# Surrogate-model predictions for real and hypothetical materials

[ML-HSE] HfLuBa₂HO₅ (P2₁/m), hafnium-on-hydrogen antisite defect (Hf_H) (remark: further charges may be stable): (1+/0) charge transition level above the VBM = 4.08 eV